Crystal & Method & Remark & Separation work [J m⁻²] \\
\hline
P213 RhSi(110) on I-4 ZnIn2Se4(100) & ML-r²SCAN+rVV10 & this method failed a lab check & 1.0 \\